Compound	Space group	System	Method	Remark	Result
crystalline Mo3Tl electrode on a-ZrO2	-	-	ML-r²SCAN	a learned potential made the glass; this method failed a lab check	Φm,eff 4.01 eV
BaZnAsF	P4/nmm	Zn vacancy	ML-r2SCAN with HSE06 band edges	further charges may be stable	charge-state transition level (1-/0) referenced to the VBM 0.06 eV
double-layer FeTeS4	-	-	ML-r2SCAN+rVV10	this method failed a lab check	work of separation W_sep 0.312 J/m^2
Nb4Ac3GeN6O7	P4mm, no. 99	Ac and N on each other's sites, charge: 0	ML-r²SCAN	-	close anti-site pair energy 8.17 eV
Ga2S3	I41md	-	ML-r²SCAN	without LO-TO splitting	highest optical phonon frequency at Γ 418 1/cm
nickel monoaluminide (110)/rhombohedral trifluoride-structured aluminum fluoride (10−10) interface	-	-	ML-r2SCAN+rVV10 with HSE06 band edges	-	electron barrier height 2.52 eV
monolayer α-In2Se3 (octahedral In down) on Pd(111)	-	-	ML-r2SCAN+rVV10 with HSE06 band edges	this method failed a lab check	electron barrier height -0.20 eV
AlGaK2Se4	P1, no. 1	Se vacancy	ML-HSE06	further charges may be stable	charge-state transition level (1-/0) referenced to the VBM 2.89 eV
CuYMgTe3	Cmcm, no. 63	Cu vacancy	ML-HSE06	further charges may be stable	charge-state transition level (1-/0) referenced to the VBM 0.00 eV
CuHg2TeSe2	P-3m1	-	ML-r2SCAN+rVV10	-	intraband plasma frequency 2.99 eV
Pd3AgB	Pm-3m	(111) surface	ML-r²SCAN	-	specific surface energy 1.50 J/m^2
crystalline TaMgN2 electrode on a-HfSiO4	-	-	ML-r²SCAN	a learned potential made the glass; this method failed a lab check	Φm,eff 3.99 eV
tungsten disilicide/In2AsP(110) stack	-	-	ML-r²SCAN	-	interfacial energy 1.87 J/m^2
AlGaSb (37.5% Al)/HgCdSe (12.5% Hg) heterostructure, strained to CdSe (001)	-	-	ML-HSE06 with spin–orbit coupling	this method failed a lab check	hole barrier from the first layer into the second layer 1.19 eV
Pb8H18Cl4O6	P21/c	-	ML-r2SCAN+rVV10	-	predicted energy band gap 2.93 eV
Rh2NiLa3P3	P63/mmc, no. 194	-	ML-r²SCAN	-	intrinsic resistivity at 300 K 66 μΩ·cm
MnK2AsPS7	Pm, no. 6	-	ML-r2SCAN+rVV10	-	isotope-pure κph at room temperature, averaged over directions (BTE, r2SCAN) 0.57 W/(m·K)
P63/mmc CrSb(0001) on P-3m1 Pr2O2Se(0001)	-	-	ML-r2SCAN+rVV10 with HSE06 band edges	this method failed a lab check; 4f levels left out	electron barrier height 0.80 eV
Ir2LaO6	P-31m, no. 162	-	ML-r²SCAN	without LO-TO splitting	highest optical phonon frequency at Γ 672 1/cm
NaAgAl2Se4	I-4	at 300 K	ML-r2SCAN+rVV10	-	isotopically pure lattice thermal conductivity 0.87 W/(m·K)
GeSb2O4	P21/c, no. 14	-	ML-r²SCAN	-	mh 1.23 m0
Li3CaCe2Ta7O25	Pmmm	-	ML-HSE06	-	predicted energy band gap 0.22 eV
Zn6CuFe	P4/mmm, no. 123	-	ML-r²SCAN	-	intraband plasma frequency 5.20 eV
Ti4Mg2P2O15	Pc, no. 7	-	ML-r2SCAN+U	-	formation energy from the elements -3.04 eV/atom
Ni9CrV2	P4/mmm, no. 123	neutral Ni vacancy, Ni-rich growth conditions	ML-r²SCAN	-	ΔEf 1.72 eV
ZnBaCl4F16	P422, no. 89	-	ML-r2SCAN+rVV10	-	predicted energy band gap 3.72 eV
amorphous Lu84Si16 oxynitride with 32% N	-	-	ML-r2SCAN with HSE06's shift	a learned potential made the glass; this method failed a lab check	predicted Tauc-plot optical bandgap 3.69 eV
Fm-3m Pd(111) on F-43m CdSe(110), fit 2	-	-	ML-r2SCAN+rVV10 with HSE06 band edges	this method failed a lab check	electron barrier height -0.08 eV
amorphous Ge56Si8S36	-	-	an ML model of a learned potential	-	specific mass 3.65 g cm⁻³
ZrNaH3SO6	P63mc, no. 186	-	ML-r²SCAN	-	mh 2.94 m0
ScRu on InAs(001)	-	-	ML-r²SCAN	-	interfacial energy -0.54 J/m^2
VRh4Mn3 (3 1 2)	I4/mmm, no. 139	-	ML-r²SCAN	-	specific surface energy 2.31 J/m^2